Machine-learning estimates, not calculations

At the estimated r2SCAN level, Cuᵢ migration in rutile O₂Sn (q=+3) shows a migration barrier of 0.54 eV.
According to surrogate r2SCAN, Co migration by the vacancy mechanism in TiN (space group Fm-3m) (rock-salt, on N's site, paired with a vacancy of N) has a migration barrier of 3.52 eV.
At the ML-estimated r2SCAN level, Ta migration by the vacancy mechanism in TiO2 (space group I41/amd) (anatase, on Ti's site, paired with a vacancy of Ti, charge -3) shows a migration barrier of 2.81 eV.
At the ML-estimated r2SCAN level, Taᵢ migration in garnet Al₅O₁₂Y₃ (q=0) shows a migration barrier of 1.12 eV.
At the ML-HSE06 level, vanadium migration by the interstitial mechanism in Ge (space group Fd-3m) (diamond-cubic, charge +3) shows a migration barrier of 1.02 eV.
At the estimated r2SCAN level, Zrᵢ migration in SeZn (q=+2) shows a migration barrier of 1.28 eV.
At the estimated HSE06 level, Geᵢ migration in wurtzite BeO (q=+2) shows a migration barrier of 1.73 eV.
At the estimated r2SCAN level, Au migration by the interstitial mechanism in HfO2 (space group P21/c) (monoclinic, charge +1) shows a migration barrier of 2.51 eV.